Estimated by a model fitted to DFT

compound, method, work of interfacial separation [J/m^2]
P63/mmc La(0001) on Fm-3m HgPo(100), estimated r²SCAN+rVV10, 2.6